Machine-learning estimates, not calculations

According to estimated HSE06, a complex of O replacing an As atom and interstitial Cu in zinc-blende GaAs has a binding energy (positive if they attract) (between neutral defects) of 1.51 eV.

At the ML-HSE06 level, the Ga_Sn-Cu_i pair in rutile SnO2 (remark: shallow levels aren't counted) shows a +2/+1 ionization level above the VBM of 0.61 eV.

At the ML-HSE06 level, a complex of antimony substituting for germanium and a copper atom at an interstitial site in germanium shows a binding energy (positive if they attract) (Fermi level at the conduction band's bottom) of -0.11 eV.

According to estimated HSE06, substitutional Cd on the Zr sublattice next to Na on the Zr site in baddeleyite (ZrO2) has a binding energy (positive if they attract) (Cd_Zr(-2) + Na_Zr(-1) → Cd_Zr–Na_Zr(-3)) of 0.43 eV.